None of the values below was calculated or measured; each is a machine-learned estimate of what the named method would yield. Some random noise has been added.

In surrogate HSE06, the defect-defect binding energy associated with the 1NN complex of La on the Ge sublattice with the Pd interstitial in germanium (remark: all defects neutral) is about 1.97 eV.
The solute segregation energy (energy with the dopant at its preferred interface site less that with it in the semiconductor) that surrogate r2SCAN assigns to substitutional Te in the interfacial region of ScGe/Si(001) (remark: an idealized interface) is -2.8 eV.
The table lists the surrogate r2SCAN interface segregation energy (lowest-energy interface site minus semiconductor bulk site) for the Mg_Si substitutional defect at the junction of ScNiSi (relaxed from COD 1523283) and Si(111) (remark: an idealized interface) as -1.8 eV.
The surrogate HSE06 result for the pair dissociation energy (energy needed to split the neutral pair into isolated neutral defects) of the 1NN complex of a single Co interstitial with Nb at a site normally held by Ge in Ge (Fd-3m) is 1.4 eV.
The entry for the Cu(111)/anti-CdI2-type Nb2C(01-11) stack with 4.2 Zr atoms per square nanometre between the layers (remark: this method has passed no lab check, and failed one on pairs that react) records the surrogate r2SCAN+rVV10 work of adhesion (energy per area to part the interface into relaxed surfaces, leaving the impurity where the energy is lower) as about 3.4 J/m2.
The association energy (energy released on pairing, with all species neutral) obtained with surrogate HSE06 for Cd at a site normally held by Si immediately neighbouring As on the C sublattice in SiC (F-43m) is about 2.0 eV.
Note on a film of NiAl(110) on ThO2(111) (fluorite structure) with C at a coverage of 0.75 ML at the interface (remark: this method failed a lab check: a work of adhesion's change between two substrates): work of separation with surrogate r2SCAN+rVV10 is about 0.4 J/m2.
Q: What is the surrogate r2SCAN dopant segregation energy (positive if the dopant prefers the semiconductor interior to every interface site) for the Mg_Si substitutional defect sitting between the Tl film and the Si(001) surface (remark: an idealized interface)? A: -2.51 eV.
This section concerns a vacant site bordered by one Bi and three Se in substitutional positions in Si, whose total association energy (energy released when the vacancy and all dopants come together, all species neutral) in surrogate HSE06 is 10.0 eV.
Our surrogate HSE06 estimate of the total binding energy (fully separated minus clustered, neutral charge states throughout) for a complex of one vacancy and three Mg and one Sn on adjoining lattice sites in germanium is 3.8 eV.
